Approximate values from a learned model for materials that may not exist (not simulated directly)

tetragonal Cu2Ni4AgAuN2 (P4/mmm) by ML-r2SCAN meta-GGA -> interband ε_2 at 1.25 eV 19
TaMnCuAl (F-43m) by ML-r2SCAN meta-GGA -> max. phonon frequency 351 cm^-1
rhombohedral CdY4Sb4Se (R3m) by ML-r2SCAN+rVV10 -> E_ZPE 22 meV per atom
MoP(10-11) (P-6m2) on top of TaN(100) (Fm-3m) by ML-r2SCAN+rVV10 -> contact potential difference Φ(MoP) − Φ(TaN) 1.3 eV
Pm-3m Ca3SnO(110) on R-3 MgPdF6(01-12) by ML-r2SCAN+rVV10 -> interface dipole (ID) -4.5 eV
monoclinic thallium tin uranium sulfide Tl2Sn2US6 (C2/m) by ML-r2SCAN+rVV10 -> predicted minimum vertical band gap in the presence of SOC 0.7 eV
tetragonal zirconium nickel silicide ZrNi2Si2 (I4/mmm) by ML-r2SCAN meta-GGA -> maximum plasma energy ħω_p 6.1 eV
tetragonal Cs3CaNi2FeO8 (P-4) by ML-HSE06 hybrid DFT -> ferromagnetic stabilization energy relative to the lowest competing magnetic order -54 meV per magnetic atom
monoclinic Ge7BIr8 (Pm) by ML-r2SCAN meta-GGA -> optical reflectivity R at 450 nm 45 %
V(110) on RhSi(001) (FeSi structure) by ML-r2SCAN+rVV10 (remark: this method failed a lab check) -> adhesion energy W_ad (capped at twice the metal's surface energy) 4.5 J m⁻²
BiGa2S4 (P4/nnc), C on S's site, in the growth that favours it most by ML-r2SCAN with HSE06 band edges (remark: further charges may be stable) -> formation energy (charge -1, Fermi level at VBM) 5.4 eV
rhombohedral ordered Ba0.5Ca4.5Ag (R-3m) by ML-r2SCAN meta-GGA -> average sound velocity 2.0 km s⁻¹